Estimates, from a fitted model

For each compound: ML-estimated forbidden gap [eV]; ML-estimated formation enthalpy [eV/atom]
K$_{10}$Zn$_4$Ge$_4$Se$_{17}$, 2.39 -1.01
Dy4Ti(TeO)4, 0.15 -2.64
Eu2MgSi2S6O, 2.51 -1.87
I4PbCs3, 3.07 -1.41
Ga$_{0.92}$In$_{0.08}$P, 2.24 -0.50
Sn$_{0.3}$H$_{4.7}$C$_7$ClO$_2$, 2.66 -0.23
Sb4Zn, 0.41 -0.05
BiPNiSe$_3$, 0.81 -0.28
N0.75C0.25, 3.95 0.59
Rb2Cd3(Dy4O7)4, 4.56 -3.44
rhombohedral Te$_{0.05}$S$_{1.95}$Mo (#160), 1.78 -0.96
K2LiDyBr6, 5.35 -2.08
V$_{0.03}$Ti$_{0.97}$O$_2$, 3.17 -3.25
Zn$_{0.45}$Cd$_{2.55}$SeS$_2$, 2.25 -0.80
FeH$_4$S$_6$N$_6$, 2.38 0.18
Li$_{0.9}$Ni$_{0.1}$CdP, 1.08 -0.51
cubic Na$_{0.1}$Ag$_{0.9}$Br (#225), 2.42 -0.61
Lu$_{0.3}$Ga$_{0.7}$PO$_4$, 6.43 -2.73
cubic Eu$_3$K$_2$Si$_2$Se$_8$ (#220), 2.08 -1.55
cubic CsTiWO$_6$ (#227), 3.17 -2.64
Ca2MgZnTeS3, 2.86 -1.69
SnTeRh, 0.60 -0.49
BaAl$_2$S$_4$, 5.01 -1.81
Sb$_{0.1}$Eu$_{0.9}$Pd$_3$S$_4$, 0.81 -0.90